ML estimates (not simulated directly):

Formula & Method & Remark & Result \\
\hline
Hg0.0625Zn0.75Cd0.1875S0.75Te0.25/Si1−xGex (x = 0.40625), pseudomorphic on In0.375Al0.625As(110) & ML-HSE06 + spin-orbit coupling & this method failed a lab check & valence band offset (Hg0.0625Zn0.75Cd0.1875S0.75Te0.25 relative to Si0.59375Ge0.40625) -0.95 eV \\
InAs1−xSbx (x = 0.125)/Si1−xGex (x = 0.1875), pseudomorphic on AlAs0.25Sb0.75(001) & ML-HSE06 + spin-orbit coupling & this method failed a lab check & valence band offset (InAs0.875Sb0.125 relative to Si0.8125Ge0.1875) -0.07 eV \\
GaAs1−xSbx (x = 0.4375)/InP, pseudomorphic on In0.625Al0.375As(110) & ML-HSE06 + spin-orbit coupling & this method failed a lab check & valence band offset (GaAs0.5625Sb0.4375 relative to InP) 0.80 eV \\
ZnxCd1−xS (x = 0.5625)/InxGa1−xP (x = 0.875), pseudomorphic on Zn0.75Cd0.25Se(001) & ML-HSE06 + spin-orbit coupling & this method failed a lab check & valence band offset (Zn0.5625Cd0.4375S relative to In0.875Ga0.125P) -0.92 eV \\
AlxGa1−xAs (x = 0.5)/AlxGa1−xAs (x = 0.75), pseudomorphic on GaAs(001) & ML-HSE06 + spin-orbit coupling & this method failed a lab check & valence band offset (Al0.5Ga0.5As relative to Al0.75Ga0.25As) 0.15 eV \\
In0.5625Al0.4375As/In0.25Al0.25Ga0.5As0.25Sb0.75 on GaSb(001) & ML-HSE06 + spin-orbit coupling & this method failed a lab check & valence band offset (In0.5625Al0.4375As relative to In0.25Al0.25Ga0.5As0.25Sb0.75) -0.49 eV \\
InxAl1−xSb (x = 0.375)/InxGa1−xSb (x = 0.3125), pseudomorphic on GaSb(110) & ML-HSE06 + spin-orbit coupling & this method failed a lab check & valence band offset (In0.375Al0.625Sb relative to In0.3125Ga0.6875Sb) -0.23 eV \\
In0.25Ga0.75As/GaP on GaAs(110) & ML-HSE06 + spin-orbit coupling & this method failed a lab check & valence band offset (In0.25Ga0.75As relative to GaP) 0.47 eV \\
AlxGa1−xP (x = 0.5)/InxAl1−xAs (x = 0.0625), pseudomorphic on GaAs0.75P0.25(110) & ML-HSE06 + spin-orbit coupling & this method failed a lab check & valence band offset (Al0.5Ga0.5P relative to In0.0625Al0.9375As) -0.28 eV \\
In0.625Ga0.375As0.9375P0.0625/GaAs0.625Sb0.375 on In0.625Al0.375As(001) & ML-HSE06 + spin-orbit coupling & this method failed a lab check & valence band offset (In0.625Ga0.375As0.9375P0.0625 relative to GaAs0.625Sb0.375) -0.37 eV \\
InxAl1−xP (x = 0.0625)/In0.4375Al0.375Ga0.1875P, pseudomorphic on GaP(001) & ML-HSE06 + spin-orbit coupling & this method failed a lab check & valence band offset (In0.0625Al0.9375P relative to In0.4375Al0.375Ga0.1875P) -0.44 eV \\
Si/CdxMg1−xS (x = 0.125), pseudomorphic on Ge(110) & ML-HSE06 + spin-orbit coupling & this method failed a lab check & valence band offset (Si relative to Cd0.125Mg0.875S) 2.27 eV \\
AlxGa1−xSb (x = 0.9375)/InxAl1−xAs (x = 0.75), pseudomorphic on GaSb(001) & ML-HSE06 + spin-orbit coupling & this method failed a lab check & valence band offset (Al0.9375Ga0.0625Sb relative to In0.75Al0.25As) 0.28 eV \\
CdTe/HgxZn1−xTe (x = 0.625), pseudomorphic on CdTe(110) & ML-HSE06 + spin-orbit coupling & this method failed a lab check & valence band offset (CdTe relative to Hg0.625Zn0.375Te) -0.37 eV \\
InAs1−xPx (x = 0.875)/ZnS1−xSex (x = 0.625), pseudomorphic on Ge(110) & ML-HSE06 + spin-orbit coupling & this method failed a lab check & valence band offset (InAs0.125P0.875 relative to ZnS0.375Se0.625) 0.95 eV \\
InxAl1−xP (x = 0.9375)/InSb, pseudomorphic on InP(001) & ML-HSE06 + spin-orbit coupling & this method failed a lab check & valence band offset (In0.9375Al0.0625P relative to InSb) -1.56 eV \\
Zn0.25Cd0.375Mg0.375S/AlxGa1−xAs (x = 0.5), pseudomorphic on GaAs(001) & ML-HSE06 + spin-orbit coupling & this method failed a lab check & valence band offset (Zn0.25Cd0.375Mg0.375S relative to Al0.5Ga0.5As) -1.65 eV \\
Si1−xGex (x = 0.5)/Si1−xGex (x = 0.75), pseudomorphic on InP(001) & ML-HSE06 + spin-orbit coupling & this method failed a lab check & valence band offset (Si0.5Ge0.5 relative to Si0.25Ge0.75) -0.14 eV \\
GaAs/GaAs1−xPx (x = 0.375), pseudomorphic on Si(110) & ML-HSE06 + spin-orbit coupling & this method failed a lab check & valence band offset (GaAs relative to GaAs0.625P0.375) 0.25 eV \\
GaAs/GaAs1−xSbx (x = 0.5625), pseudomorphic on In0.75Al0.25As(001) & ML-HSE06 + spin-orbit coupling & this method failed a lab check & valence band offset (GaAs relative to GaAs0.4375Sb0.5625) -0.17 eV \\
In0.5Ga0.5As0.9375Sb0.0625/In0.5Al0.5As0.4375Sb0.5625, pseudomorphic on In0.125Al0.875Sb(001) & ML-HSE06 + spin-orbit coupling & this method failed a lab check & valence band offset (In0.5Ga0.5As0.9375Sb0.0625 relative to In0.5Al0.5As0.4375Sb0.5625) 0.13 eV \\
GaP1−xSbx (x = 0.4375)/MgS1−xSex (x = 0.1875), pseudomorphic on Ge(001) & ML-HSE06 + spin-orbit coupling & this method failed a lab check & valence band offset (GaP0.5625Sb0.4375 relative to MgS0.8125Se0.1875) 2.43 eV \\
Al0.6875Ga0.3125As0.1875P0.8125/Si0.1875Ge0.8125 on Si0.90625Ge0.09375(001) & ML-HSE06 + spin-orbit coupling & this method failed a lab check & valence band offset (Al0.6875Ga0.3125As0.1875P0.8125 relative to Si0.1875Ge0.8125) -1.29 eV \\
In0.4375Al0.5625As0.375Sb0.625/InxGa1−xAs (x = 0.3125), pseudomorphic on GaAs(001) & ML-HSE06 + spin-orbit coupling & this method failed a lab check & valence band offset (In0.4375Al0.5625As0.375Sb0.625 relative to In0.3125Ga0.6875As) 0.60 eV \\
Si1−xGex (x = 0.6875)/Si1−xGex (x = 0.03125), pseudomorphic on Si0.03125Ge0.96875(110) & ML-HSE06 + spin-orbit coupling & this method failed a lab check & valence band offset (Si0.3125Ge0.6875 relative to Si0.96875Ge0.03125) 0.35 eV \\
MgSe/In0.25Al0.6875Ga0.0625As, pseudomorphic on GaAs(001) & ML-HSE06 + spin-orbit coupling & this method failed a lab check & valence band offset (MgSe relative to In0.25Al0.6875Ga0.0625As) -1.60 eV \\
HgxCd1−xS (x = 0.0625)/AlP, pseudomorphic on Al0.9375Ga0.0625P(110) & ML-HSE06 + spin-orbit coupling & this method failed a lab check & valence band offset (Hg0.0625Cd0.9375S relative to AlP) -0.21 eV \\
AlxIn1−xN (x = 0.625)/InxGa1−xN (x = 0.375), pseudomorphic on In0.0625Al0.9375N(0001) & ML-HSE06 + spin-orbit coupling & this method failed a lab check & valence band offset (Al0.625In0.375N relative to In0.375Ga0.625N) -0.37 eV \\
InxAl1−xP (x = 0.25)/AlxGa1−xAs (x = 0.1875), pseudomorphic on GaP(001) & ML-HSE06 + spin-orbit coupling & this method failed a lab check & valence band offset (In0.25Al0.75P relative to Al0.1875Ga0.8125As) -0.91 eV \\
In0.9375Ga0.0625As0.9375Sb0.0625/HgxCd1−xS (x = 0.5625), pseudomorphic on Al0.3125Ga0.6875Sb(001) & ML-HSE06 + spin-orbit coupling & this method failed a lab check & valence band offset (In0.9375Ga0.0625As0.9375Sb0.0625 relative to Hg0.5625Cd0.4375S) 0.69 eV \\
InxAl1−xAs (x = 0.5625)/AlAs1−xSbx (x = 0.5), pseudomorphic on InP(001) & ML-HSE06 + spin-orbit coupling & this method failed a lab check & valence band offset (In0.5625Al0.4375As relative to AlAs0.5Sb0.5) -0.21 eV \\
CdS1−xSex (x = 0.625)/GaSb, pseudomorphic on InAs0.8125Sb0.1875(110) & ML-HSE06 + spin-orbit coupling & this method failed a lab check & valence band offset (CdS0.375Se0.625 relative to GaSb) -1.58 eV \\